1. Ca3Pt2Ge3 (space group #63): ML-r2SCAN meta-GGA plasma frequency ωp 3.49 eV
2. Pr2AgZn7 (115) (space group #115): ML-GGA-PBEsol surface energy per unit area 1.17 J/m^2